* RuTa2O7F in Cmmm: ML-r2SCAN and HSE06 electronic permittivity 7.56
* RbPaS3 in Pm-3m, No. 221: ML-r2SCAN and r2SCAN+rVV10 electronic permittivity 7.22
* V4SiSe4S4 in F-43m: ML-r2SCAN and PBEsol+U electronic permittivity 11.6
* Al3Fe3TeSe2O18 in P-1, No. 2: ML-hybrid DFT (HSE06) electronic permittivity 3.87
* Sr5Co2O8 in P4/n, No. 85: ML-DFT (r2SCAN) electronic permittivity 4.56
* Sc7InO12 in P2_1/c, No. 14: ML-DFT (r2SCAN) electronic permittivity 4.38
* LaSm2IrO7 in Cmcm: ML-hybrid DFT (HSE06) electronic permittivity 5.23
* BaAlF4 in Cc, No. 9: ML-DFT (r2SCAN) electronic permittivity by r2SCAN 2.53